Machine-learning estimates, not calculations

formula, theory, remark, work of separation [J m⁻²]
orthorhombic YGe₃(001)/body-centered cubic Ta(111) interface, estimated r2SCAN+rVV10, -, 3.51
hexagonal Sr(101̄0)/cubic TmAu(100) interface, estimated r2SCAN+rVV10, -, 1.97
C49 HfGe₂(001)/rhombohedral RbLuS₂(101̄1) interface, estimated r2SCAN+rVV10, this method failed a lab check: work of separation, 1.1
orthorhombic Nb₅B₆(010)/rhombohedral NaScO₂(0001) interface, estimated r2SCAN+rVV10, this method failed a lab check: work of separation, 0.48